Estimates, from a fitted model

For each compound: ML-estimated volume modulus [GPa]; ML-estimated hardness [GPa]; ML-estimated volume per atom [Å³/atom]; ML-estimated coefficient of linear thermal expansion [10⁻⁶/K]; ML-estimated formation enthalpy per atom [eV per atom]
Au₂TiF₆: 37.9 2.28 14.71 16 -2.1
Ba₀.₉₄Cu₀.₀₆Sn₅: 40.7 0.95 29.6 19 -0.35
Ba₀.₄₂Ni₄Sb₄.₂₁Sn₇.₇₉: 82 4.05 22.5 14 -0.27
Na₂ZnO₂: 62 3.12 13.49 19 -1.6
AlCoB: 176 10.1 9.99 11 -0.38
SrFePO₄Cl₂: 54 3.98 15.96 12 -2.4
CoFePt: 204 2.56 12.97 11 -0.18
SbF₅: 14.2 1.45 15.06 26 -2.3
Cd₃Re₇: 219 4.74 16.42 7.3 0.19
NiO₆S₂: 34.4 4.65 12.65 16 -1.4
Ba₃TaY₇Ti₆O₂₈: 143 7.9 12.76 10 -3.6
K₂MnHg₃Se₅: 24.2 0.85 28.6 23 -0.72
RbBaF₃: 38.0 0.81 22.0 23 -3.6
ordered Rb₀.₇₅Li₀.₂₅Cl: 18.2 0.219 31.1 40 -2.2
CaNaP₃H₃N₃O₆: 47.4 3.82 11.02 14 -1.8
SiBiSbS5: 31.8 1.37 23.7 14 -0.49
Si₆H₂O₁₃: 52 8.6 11.51 11 -2.8
LaFeTe₃: 50 1.99 27.6 16 -1.0
RhH (Fm-3m): 227 4.29 8.05 11 0.03
Sr3CaNd2MgTe8: 37.8 2.16 32.7 16 -1.7
hexagonal Na₂IrO₄ (P6̄2m): 54 3.88 12.32 19 -1.3
Ce₃NiSbSe₄: 69 3.24 24.8 14 -1.6
K₃EuSb₂O₈: 68 4.90 15.94 14 -2.2
Eu₂Tc₂O₇: 174 10.5 12.26 7.6 -2.6